## KRb7Al8O16 (P-1), Rb migration by the vacancy mechanism, charge: 1, path: the easiest
ML-HSE06 on a learned potential's paths results
migration energy barrier: 0.74 eV

## BeGeAs2 (R3), Be migration by the vacancy mechanism, charge: 2, path: the easiest
ML-r2SCAN on a learned potential's paths results
migration energy barrier: 1.91 eV

## Sr (Im-3m), Sr hopping between interstitial positions, path: the easiest
ML-r2SCAN on a learned potential's paths results
migration energy barrier: 0.01 eV

## LiRhS2 (P-4m2), Li diffusion via vacancies, ion charge: 1, path: the easiest
ML-HSE06 on a learned potential's paths results
migration energy barrier: 0.68 eV